ML estimates for possibly hypothetical materials (not calculations):

## glassy cobalt-boron-carbon (63 at.% Co, 29 at.% B and 8 at.% C)
ML-r2SCAN results
remark: a learned potential made the glass; the modulus is about 15% above a fully relaxed glass's
modulus of elasticity: 210 GPa

## P-AuBr(001) on rhombohedral B(01-12)
ML-r2SCAN+rVV10 with HSE06 band edges results
valence band offset of AuBr with respect to B: -0.29 eV

## α-FeSi2/α-Ga2O3(11-20) interface
ML-r2SCAN with HSE06 band edges results
remark: this method failed a lab check
Ec − EF at the interface: 0.19 eV

## La37.6Ti2O60.4 glass
ML-r2SCAN+rVV10 results
remark: a learned potential made the glass
formation energy E_f: -3.67 eV atom⁻¹

## germanium-selenium-sulfur glass (16 at.% Ge, 41 at.% Se and 43 at.% S)
ML-r2SCAN+rVV10 results
remark: a learned potential made the glass
modulus of elasticity: 11.5 GPa

## 4H-SiC channel with an a-Y0.7Pr0.3O1.5 dielectric
ML-r2SCAN with hybrid band edges results
remark: a learned potential made the glass; this method failed a lab check; 4f levels left out
electron barrier height: -0.14 eV

## V3Sb/4H-SiC(0001) interface
ML-r2SCAN with HSE06 band edges results
remark: this method failed a lab check
Ec − EF at the interface: 0.94 eV

## Si channel with an a-Ca0.7Be0.3O dielectric
ML-r2SCAN with hybrid band edges results
remark: a learned potential made the glass; this method failed a lab check
electron barrier height: 1.56 eV